Estimates, from a fitted model

# ML-estimated volume per atom [Å³]; ML-estimated characteristic Debye temperature [K]; ML-estimated incompressibility [GPa]; ML-estimated thermal conductivity κ [W m⁻¹ K⁻¹]; ML-estimated melting temperature T_m [K]
AlCu$_4$Lu, 14.61, 313, 115, 35.5, 1300
Ca$_4$S$_6$Zr, 22.9, 353, 54, 1.60, 1900
Ge$_2$Na$_2$PtSe$_6$, 25.7, 168, 23.6, 0.89, 820
Br$_7$N$_3$, 27.7, 126, 8.9, 1.38, 280
Sm2Ba2GeO7, 15.89, 373, 114, 1.61, 1900
K3EuF6, 18.89, 276, 35.7, 2.06, 1200
Cs2HgSc4Se8 (P-1), 28.0, 190, 34.9, 0.78, 1500
C$_4$Cl$_2$Ir$_2$KNi$_2$S$_{24}$, 22.8, 228, 22.7, 2.62, 810
N$_6$S$_8$Sn, 21.0, 192, 10.8, 2.35, 410
WS$_{1.65}$Se$_{0.35}$, 18.26, 252, 58, 55, 1600
B$_{12}$Nd$_7$Rh$_{12}$, 14.69, 313, 157, 19.8, 1900
CsGd$_2$KS$_4$, 27.9, 251, 44.2, 1.78, 1800
C$_4$FeKO$_{10}$Tl$_4$, 16.23, 222, 36.6, 1.18, 850
H$_6$Mo$_3$O$_{16}$Rb$_2$Zn$_3$, 13.35, 286, 30.0, 1.40, 840
Ag$_3$KPr$_2$Se$_5$, 25.9, 204, 46.1, 0.67, 1300
orthorhombic Br$_{11}$RbTa$_4$ (Pmma, No. 51), 27.9, 134, 20.6, 1.32, 960
MnH5C4N2ClO3 (P21/c, No. 14), 11.87, 308, 20.2, 2.02, 580
Ba$_3$O$_9$Se$_2$, 15.89, 288, 55, 1.93, 1400
H$_4$Mg$_3$Ni$_2$O$_8$V$_2$, 9.46, 548, 107, 4.09, 1400
Br$_2$KMo$_3$Se$_4$, 24.3, 175, 28.4, 1.60, 1200
P$_3$Zr$_2$, 17.64, 457, 134, 6.9, 2000
As$_8$Na$_5$Nb$_3$Zn$_2$, 23.1, 223, 36.1, 1.65, 1100
V2ZnCoO7, 11.72, 427, 94, 2.00, 1300
CrNi, 11.46, 523, 190, 49.3, 1700